## amorphous Si:H (56 at.% Si and 44 at.% H, ρ = 1.914 g/cm³)
ML-r2SCAN+rVV10 results
remark: a learned potential made the glass
Young's modulus: 59 GPa

## amorphous Ta15La15.4Si3O66.6
ML-r2SCAN+rVV10 results
remark: a learned potential made the glass
Young's modulus: 84 GPa